| compound | symmetry | system | method | remark | result |
|---|---|---|---|---|---|
| calcium monosilicide on β-Ga2O3 (100) | - | - | ML-r2SCAN with HSE06 band edges | this method failed a lab check | electron Schottky barrier -0.06 eV |
| amorphous Sb24Si18Se10Te48 | - | - | ML-r2SCAN+D3 | a learned potential made the glass | estimated energy gap excluding band tails 1.24 eV |
| junction between SrxCa1−xTiO3 (x = 0.5) and strontium stannate on PrScO3(001) | - | - | an ML model of a dielectric-dependent hybrid+SOC | this method failed a lab check | VBO (Sr0.5Ca0.5TiO3 relative to SrSnO3) 0.97 eV |
| Cd2Np2SmHO8 | #6 | - | ML-r2SCAN meta-GGA | - | conduction-band effective mass 8.8 m_0 |
| amorphous 66.3ZrO2–23.2HfO2–10.5La2O3 (mol%) | - | - | ML-r2SCAN with HSE06's shift | a learned potential made the glass; this method failed a lab check | estimated E_Tauc 5.21 eV |
| IrRaK2O4 | #119 | - | ML-r2SCAN+U | - | mh* 9.3 m_0 |
| ScTi8Nb8Sb7O48 | P1 | - | ML-r2SCAN meta-GGA | - | ΔHf -2.71 eV/atom |
| MAX-phase Ti2AlN (0001)/cubic zinc sulfide (110) interface, coincidence cell 2 | - | - | ML-r2SCAN+rVV10 | this method failed a lab check | W_sep 2.74 J m-2 |
| Nb2NiO6 | #2 | - | ML-r2SCAN+U+rVV10 and HSE06 | - | optical dielectric constant 4.81 |
| Sc2C2O7 | #14 | (010) facet | ML-r2SCAN meta-GGA | - | surface energy per unit area 0.66 J m-2 |
| AuCuCa2 | #38 | - | ML-r2SCAN meta-GGA | - | ΔHf -0.47 eV/atom |
| Mg2SeS | #160 | S_Mg defect, defect formation energy minimized over growth conditions | ML-r2SCAN with HSE06 band edges | further charges may be stable | formation energy ΔEf with the Fermi level at the center of the bandgap 2.62 eV |
| amorphous B59Ge25Sb10P6 oxide | - | - | ML-r2SCAN with HSE06's shift | a learned potential made the glass; this method failed a lab check | estimated E_Tauc 5.51 eV |
| amorphous Si63Mg37 oxynitride with 49% N | - | - | ML-r2SCAN with HSE06's shift | a learned potential made the glass; this method failed a lab check | estimated E_Tauc 4.94 eV |
| 1L-MoSi2N4 supported on tin (100) | - | - | ML-r2SCAN+rVV10 | - | unrelaxed work of separation W_sep 0.32 J m-2 |
| TaScLa8Si6O28 | #220 | - | ML-r2SCAN+rVV10 | - | conduction-band effective mass 8.0 m_0 |